Estimated by a model fitted to DFT

Pnma Ir2Si(100) on I4/mcm Ta2B(101) by estimated r²SCAN+rVV10 => ideal work of separation (W<sub>sep</sub>) 6.37 J/m²
Fm-3m K2SiF6(111) on Fd-3m MgAl2O4(111) by estimated r²SCAN+rVV10 => ideal work of separation (W<sub>sep</sub>) 1.31 J/m²
Fm-3m Ag(111) on I4/mmm Sr2ZnN2(001) by estimated r²SCAN+rVV10 (remark: this method failed a lab check: work of separation) => ideal work of separation (W<sub>sep</sub>) 0.83 J/m²
SrH<sub>2</sub> (011) (Pnma) on a SrZn<sub>2</sub>As<sub>2</sub> (10-11) (P-3m1) substrate by estimated r²SCAN+rVV10 => ideal work of separation (W<sub>sep</sub>) 0.79 J/m²
TiGa<sub>3</sub> (112) (I4/mmm) on an YAlO<sub>3</sub> (001) (Pnma) substrate by estimated r²SCAN+rVV10 (remark: this method failed a lab check: work of separation) => ideal work of separation (W<sub>sep</sub>) 1.28 J/m²
Ac (111) (Fm-3m) on a Li<sub>3</sub>N (10-10) (P6/mmm) substrate by estimated r²SCAN+rVV10 (remark: this method failed a lab check: work of separation) => ideal work of separation (W<sub>sep</sub>) 0.84 J/m²
C2/m NiPS3(001) on P3121 GeO2(10-10) by estimated r²SCAN+rVV10 => ideal work of separation (W<sub>sep</sub>) 0.32 J/m²
Ni<sub>3</sub>Se<sub>2</sub> (10-11) (R32) on a CoAl<sub>2</sub>O<sub>4</sub> (100) (Fd-3m) substrate by estimated r²SCAN+rVV10 (remark: this method failed a lab check: work of separation) => ideal work of separation (W<sub>sep</sub>) 1.35 J/m²
Pnma K2SO4(001) on R-3m AgScO2(01-12) by estimated r²SCAN+rVV10 => ideal work of separation (W<sub>sep</sub>) 0.47 J/m²
PtSi (100) (Pnma) on a Pd<sub>3</sub>Sn (100) (Pm-3m) substrate by estimated r²SCAN+rVV10 => ideal work of separation (W<sub>sep</sub>) 3.65 J/m²
CoPt (001) (P4/mmm) on an In (110) (I4/mmm) substrate by estimated r²SCAN+rVV10 => ideal work of separation (W<sub>sep</sub>) 2.88 J/m²
PdCoO<sub>2</sub> (0001) (R-3m) on an Ag (100) (Fm-3m) substrate by estimated r²SCAN+rVV10 => ideal work of separation (W<sub>sep</sub>) 3.21 J/m²
MnIr (110) (P4/mmm) on a Pd<sub>20</sub>Te<sub>7</sub> (11-20) (R-3) substrate by estimated r²SCAN+rVV10 => ideal work of separation (W<sub>sep</sub>) 3.25 J/m²
V<sub>2</sub>C (110) (Pbcn) on a ZrB<sub>12</sub> (110) (Fm-3m) substrate by estimated r²SCAN+rVV10 => ideal work of separation (W<sub>sep</sub>) 5.87 J/m²
Pd<sub>5</sub>B<sub>2</sub> (100) (C2/c) on an IrGe (001) (Pnma) substrate by estimated r²SCAN+rVV10 => ideal work of separation (W<sub>sep</sub>) 2.8 J/m²
ZrTe<sub>3</sub> (001) (P2<sub>1</sub>/m) on a SrTl (111) (Pm-3m) substrate by estimated r²SCAN+rVV10 => ideal work of separation (W<sub>sep</sub>) 1.15 J/m²